{"formula": "Fm-3m La(100)/P42/nmc ZrO2(001) interface", "xc": "ML-r2SCAN+rVV10", "remark": "this method failed a lab check", "work of separation [J/m²]": 1.8}